Learned estimates of DFT results for known or invented materials (not simulated directly):

## Ir3RhLa2 (R-3m)
ML-DFT (r2SCAN) results
estimated band gap: 0.00 eV

## Ga7Mn7ErSi9 (Imma)
ML-DFT (r2SCAN) results
remark: 4f levels left out
estimated band gap: 0.00 eV

## IrNi2Nb5K3 (Im-3m)
ML-DFT (r2SCAN) results
estimated band gap: 0.00 eV

## Sc8SiN3Te4 (R-3m)
ML-r²SCAN+rVV10 results
estimated band gap: 0.00 eV

## Ga8In7BiAs8P8 (P1)
ML-r²SCANh results
estimated band gap: 0.62 eV

## Zn5As2S10 (C2)
ML-rev-vdW-DF2 results
estimated band gap: 1.34 eV

## IrRuCa2O6 (P21/c)
ML-DFT (r2SCAN) results
estimated band gap: 0.00 eV

## In2Al3Be15Rb5Te10Se15 (R3m)
ML-DFT (r2SCAN) results
estimated band gap: 1.78 eV

## CrHfGe4 (Amm2)
ML-DFT (r2SCAN) results
estimated band gap: 0.00 eV

## Hg2NBr (P63/mmc)
ML-r²SCAN+rVV10 results
estimated band gap: 1.19 eV

## Ta4GeB (P4/nbm)
ML-DFT (r2SCAN) results
estimated band gap: 0.00 eV

## ScBSrZr3 (P21/m)
ML-DFT (r2SCAN) results
estimated band gap: 0.00 eV

## NaSiSnAs2 (Cmmm)
ML-DFT (r2SCAN) results
estimated band gap: 0.00 eV

## Ti3W5Se10Cl6F6 (Amm2)
ML-r²SCAN+rVV10 results
estimated band gap: 0.73 eV

## In2Y3Sr (Pmc21)
ML-DFT (r2SCAN) results
estimated band gap: 0.00 eV

## SnTiTe2 (Pnnm)
ML-r²SCAN+rVV10 results
estimated band gap: 0.00 eV

## Rb6CuSi2O8 (P-1)
ML-DFT (r2SCAN) results
estimated band gap: 1.68 eV

## TiB3Ga2 (P-3m1)
ML-DFT (r2SCAN) results
estimated band gap: 0.00 eV

## Cd3CaCs4F12 (R-3m)
ML-DFT (r2SCAN) results
estimated band gap: 5.05 eV

## Cu2TaBaO6 (Pma2)
ML-r²SCAN+U results
estimated band gap: 0.29 eV

## AlCu2Ba2 (R-3m)
ML-DFT (r2SCAN) results
estimated band gap: 0.00 eV

## α-Dy2Si2O7
ML-TASK results
remark: 4f levels left out
estimated band gap: 7.02 eV

## BiTeF2 (P21/m)
ML-r²SCAN+rVV10 results
estimated band gap: 0.00 eV

## AlZr2Se2 (I4/mmm)
ML-DFT (r2SCAN) results
estimated band gap: 0.00 eV